LaYO2(O2) (Cm)
functional: ML-r2SCAN and HSE06
static dielectric constant κ: 13.7

Mn8Hg3SnSe12 (Cm)
functional: ML-HSEsol
formation energy per atom: -0.69 eV/atom

InAs1−xSbx (x = 0.25)/AlAs1−xSbx (x = 0.875) heterostructure, strained to Ge (001)
functional: ML-HSE06 + spin-orbit coupling
remark: this method failed a lab check
valence band offset E_v(InAs0.75Sb0.25) − E_v(AlAs0.125Sb0.875): 0.11 eV

CsCoPdAs2 (I-4m2)
functional: ML-r²SCAN
formation energy per atom: -0.42 eV/atom

Sc2Ru3Ga2 (C2/m)
functional: ML-r²SCAN
shear modulus: 57 GPa

Hf-Ba-Y-O glass (cation ratio Hf:Ba:Y = 65:30:5)
functional: ML-r2SCAN+rVV10
remark: a learned potential made the glass
Young's modulus E: 89 GPa

AuMgHoO4 (Pnma), Au antisite on the Mg site
functional: ML-HSE
remark: further charges may be stable; 4f levels left out
ε(1-/0) − E_v: 2.22 eV

HfZr2C3 (P-3m1)
functional: ML-GGA-PBEsol
ρ(300 K): 13.9 μΩ cm